Output of a DFT surrogate for real and hypothetical materials (not calculations)

Q: What does ML-r2SCAN give for a (0 1 0)-oriented Ti3Zn2Ga4 surface [C2/m, #12]?
A: The E_ads(F) from r2SCAN is -1.8 eV.

Task: estimate the ML-r2SCAN result for V_O⁰ in LuAs2O6 [Immm, #71] (at the O-rich extreme).
Answer: ΔEf 1.4 eV

Q: What does ML-r2SCAN+rVV10 give for InY2O2 [I4/mmm, #139]?
A: The rigidity modulus is 33 GPa.

Q: What does ML-r2SCAN with HSE06's shift give for amorphous Si62Mg35Ba3 oxynitride with 44% N (remark: a learned potential made the glass; this method failed a lab check)?
A: The estimated optical gap E_opt from Tauc extrapolation is 5.0 eV.

Task: estimate the ML-r2SCAN result for Cs2SnPd4O8 [P1, #1].
Answer: electronic dielectric constant 5.0

Q: What does ML-r2SCAN+rVV10 with HSE06 band edges give for ML SnS2/In(101) (remark: this method failed a lab check)?
A: The n-type Schottky barrier height is 0.2 eV.

Q: What does an ML model of the study of adsorption in HSE06 (starting from r2SCAN's structures) give for a (1 1 1)-oriented NiPt3Zn4 surface [P2/m, #10]?
A: The ΔE_S* (HSE06) is -1.2 eV.

Task: estimate the ML-r2SCAN+rVV10 result for C6H4WO2I [C2/c, #15].
Answer: rigidity modulus 6 GPa

Task: estimate the ML-r2SCAN result for KNa2AlO3 [Pnma].
Answer: bulk modulus 64 GPa

Q: What does ML-r2SCAN give for K5Na6O18 [P1, #1]?
A: The mh* is 10 m_0.

Q: What does ML-r2SCAN give for Si–Ta–La–O glass (20.6 at.% Si, 8.2 at.% Ta, 3.9 at.% La and 67.4 at.% O) (remark: a learned potential made the glass)?
A: The static dielectric constant ε0 is 8.

Q: What does ML-r2SCAN give for Ca2PrPd4Sn3 [P-4m2] (remark: 4f levels left out)?
A: The estimated bandgap energy is 0.0 eV.